Surrogate-model predictions

{"formula": "4H-SiC", "case": "Sb_Si–Ta_C center", "xc": "surrogate DFT-HSE06", "remark": "shallow levels aren't counted", "(+/0) charge transition level above the VBM [eV]": 2.37}
{"formula": "bixbyite In₂O₃", "case": "Be_In–Mg_In center", "xc": "surrogate DFT-HSE06", "E_bind (positive = bound) for E_F at the CBM [eV]": -0.33}
{"formula": "zinc-blende GaSb", "sg": "F-43m", "case": "Nb on Ga's site next to Si on Sb's site", "xc": "ML-estimated DFT-HSE06", "E_bind (positive = bound) for E_F at the CBM [eV]": 0.01}
{"formula": "CaF2", "sg": "Fm-3m", "case": "O on F's site next to interstitial Cu", "xc": "surrogate DFT-HSE06", "remark": "shallow levels aren't counted", "(0/2-) charge transition level above the VBM [eV]": 8.52}
{"formula": "cubic diamond (C)", "case": "B_C–I_C center", "xc": "ML-predicted DFT-HSE06", "remark": "shallow levels aren't counted", "(2+/+) charge transition level above the VBM [eV]": 2.29}
{"formula": "HfZrO4", "sg": "Pc", "case": "Fe on Zr's site next to Ga on Zr's site, an ordered alloy", "xc": "surrogate DFT-HSE06", "E_bind (positive = bound) for (Fe_Zr–Ga_Zr)⁴⁻ formed from Fe_Zr³⁻ + Ga_Zr⁻ [eV]": -0.2}
{"formula": "anatase TiO₂", "case": "Seᵢ migration, 2- charge state", "xc": "ML-predicted DFT-r2SCAN", "migration barrier [eV]": 1.08}
{"formula": "α-quartz SiO₂", "sg": "P3₂21, no. 154", "case": "Naᵢ–Oᵢ center", "xc": "ML-DFT-HSE06", "E_bind (positive = bound) for neutral pair from neutral constituents [eV]": 4.86}
{"formula": "diamond-cubic Ge", "sg": "Fd-3m", "case": "B on Ge's site next to interstitial F", "xc": "surrogate DFT-HSE06", "E_bind (positive = bound) for E_F at the CBM [eV]": -0.2}
{"formula": "ZnTe", "sg": "F-43m", "case": "C on Te's site next to O on Te's site", "xc": "ML-estimated DFT-HSE06", "E_bind (positive = bound) for (C_Te–O_Te)⁰ formed from C_Te⁰ + O_Te⁰ [eV]": 0.22}
{"formula": "sapphire (Al₂O₃)", "case": "W_Al–V_Al center", "xc": "surrogate DFT-HSE06", "E_bind (positive = bound) for (W_Al–V_Al)⁻ formed from W_Al²⁺ + V_Al³⁻ [eV]": 2.99}
{"formula": "hexagonal La₂O₃", "case": "B_La–Sr_La center", "xc": "ML-estimated DFT-HSE06", "E_bind (positive = bound) for (B_La–Sr_La)⁺ formed from B_La⁺ + Sr_La⁰ [eV]": 0.74}
{"formula": "beta-Si₃N₄", "sg": "P6₃/m, no. 176", "case": "Al_Si–K_Si center", "xc": "surrogate DFT-HSE06", "remark": "shallow levels aren't counted", "(0/-) charge transition level above the VBM [eV]": 1.4}
{"formula": "gallium arsenide GaAs", "case": "S_As–W_Ga center", "xc": "ML-estimated DFT-HSE06", "E_bind (positive = bound) for neutral pair from neutral constituents [eV]": 0.89}
{"formula": "zircon-type HfSiO₄", "case": "Ge_Si–Ti_Si center", "xc": "ML-predicted DFT-HSE06", "E_bind (positive = bound) for neutral pair from neutral constituents [eV]": 0}
{"formula": "cadmium telluride CdTe", "case": "Hfᵢ migration, 2+ charge state", "xc": "estimated DFT-r2SCAN", "migration barrier [eV]": 1.2}
{"formula": "gallium nitride GaN", "case": "Nᵢ–Oᵢ center", "xc": "ML-estimated DFT-HSE06", "remark": "shallow levels aren't counted", "(2+/+) charge transition level above the VBM [eV]": 0.48}
{"formula": "zinc oxide ZnO", "case": "Al_Zn–Ti_Zn center", "xc": "ML-predicted DFT-HSE06", "remark": "shallow levels aren't counted", "(3+/2+) charge transition level above the VBM [eV]": 1.89}
{"formula": "Cu2O", "sg": "Pn-3m", "case": "C on O's site next to Li on Cu's site", "xc": "ML-estimated DFT-HSE06", "E_bind (positive = bound) for (C_O–Li_Cu)⁻ formed from C_O⁻ + Li_Cu⁰ [eV]": -0.2}
{"formula": "cubic Y2O3", "sg": "Ia-3", "case": "Sn on Y's site next to a vacancy of Y", "xc": "ML-estimated DFT-HSE06", "E_bind (positive = bound) for neutral pair from neutral constituents [eV]": 3.37}
{"formula": "diamond cubic Si", "sg": "Fd-3m", "case": "vanadium (V, which isn't a vacancy) on Si's site next to interstitial Mn", "xc": "estimated DFT-HSE06", "E_bind (positive = bound) for (vanadium_Si–Mnᵢ)⁰ formed from vanadium_Si⁰ + Mnᵢ⁰ [eV]": 1.29}
{"formula": "polar orthorhombic HfO₂", "case": "Sᵢ migration, neutral charge state", "xc": "ML-DFT-r2SCAN", "migration barrier [eV]": 0.95}
{"formula": "zinc selenide ZnSe", "case": "vacancy-mediated tungsten diffusion on the zinc sublattice, 2+ charge state", "xc": "ML-estimated DFT-r2SCAN", "migration barrier [eV]": 2.03}
{"formula": "sinoite (Si₂N₂O)", "case": "Re_Si–Feᵢ center", "xc": "estimated DFT-HSE06", "E_bind (positive = bound) for E_F at midgap [eV]": 0.91}